* ScSn$_{2}$Y$_{2}$ [P4/mbm, No. 127]: ML-DFT-r2SCAN shear modulus 46.9 GPa